Al3TaN4 (R-3m), (10-17) surface plane
functional: ML-r²SCAN
ΔE_ads(OH) at the r²SCAN level: -2.39 eV

Pd in Ti at 750 K
functional: ML-r²SCAN
free energy of solute segregation to grain boundaries: -0.32 eV

Sb2OS2 (antimony oxysulfide) (P-1), (1 -1 0) surface plane
functional: ML-r2SCAN+rVV10
surface energy γ: 0.27 J/m2

La3ScIn3Ge4 (Immm), (001) surface
functional: ML-r²SCAN
work function φ: 3.10 eV

BaMg2As2 (P-3m1), temperature: 300
functional: ML-r2SCAN+rVV10
isotopically pure average lattice thermal conductivity at 300 K (r2SCAN, BTE): 7.3 W m-1 K-1

film of Au(111) on LaVO4(001)
functional: ML-r2SCAN+rVV10 with HSE06 band edges
remark: this method failed a lab check
Schottky barrier height for electrons: 1.41 eV

Mg12Sn5Si7N24 (P1)
functional: ML-r2SCAN+rVV10
compression modulus: 158 GPa

Ca5GaS4 (I4/m)
functional: ML-r²SCAN
shear modulus: 34.4 GPa